Estimated by a model fitted to DFT

With ML-estimated HSE06, we obtain for Sc on Hf's site next to Ta on Hf's site in HfO2 (Pca21) (remark: shallow levels aren't counted) a -5/-6 thermodynamic level below the CBM of 0.24 eV. With estimated HSE06, we obtain for the nearest-neighbour pair of one Br atom in place of a host N atom and B occupying one Si site in β-Si3N4 (remark: shallow levels aren't counted) a depth of the +1/-1 level below the CBM of 1.69 eV. Calculations on a Ga atom occupying a Si site paired with a N_i interstitial in α-quartz SiO2 with ML-predicted HSE06 (remark: shallow levels aren't counted) yield a distance of the 0/-1 level below the conduction band of 3.53 eV. With ML-estimated HSE06, we obtain for B at an Al site beside As in place of one Al atom in sapphire (Al2O3) (remark: shallow levels aren't counted) a E_C − ε(+3/+2) of 8.09 eV. Calculations on the nearest-neighbour configuration of one Ni atom in an interstitial position and the Ni_i defect in zinc-blende SiGe (an ordered alloy) with estimated HSE06 (remark: shallow levels aren't counted) yield a distance of the +1/0 level below the conduction band of 1.03 eV. With ML-HSE06, we obtain for a complex of Cl on the S site and a Ni atom occupying a Zn site in zinc-blende ZnS (F-43m) (remark: shallow levels aren't counted) a +1/0 level below the conduction band minimum of 1.68 eV. Calculations on substitutional Ta on the Zr site as a nearest neighbour of one Sr atom in place of a host Zr atom in monoclinic ZrO2 with ML-predicted HSE06 (remark: shallow levels aren't counted) yield a transition level below conduction band (+1/-1) of 4.12 eV. With estimated HSE06, we obtain for one Ga atom in place of a host Ce atom in the first coordination shell of the W_Ce substitutional defect in ceria (CeO2) (Fm-3m) (remark: shallow levels aren't counted) a ε(+2/+1) measured down from the conduction band edge of 2.93 eV. With surrogate HSE06, we obtain for a vacant O site in the first coordination shell of Ga at an interstitial site in InGaZnO4 (P2/m) (an ordered alloy) (remark: shallow levels aren't counted) a charge transition level (+5/+3) below the conduction band minimum of 1.86 eV. Calculations on the Cl_N-Ta_B pair in c-BN with ML-predicted HSE06 (remark: shallow levels aren't counted) yield a distance of the +2/+1 level below the conduction band of 2.33 eV. Calculations on a nearest-neighbor pair of an extra, interstitial Co atom and a C interstitial in diamond cubic Si (Fd-3m) with ML-estimated HSE06 (remark: shallow levels aren't counted) yield a distance of the +1/0 level below the conduction band of 0.61 eV. With ML-HSE06, we obtain for a nearest-neighbor pair of Be substituting for B and Al in place of one B atom in zinc-blende BAs (remark: shallow levels aren't counted) a 0/-1 thermodynamic level below the CBM of 1.71 eV.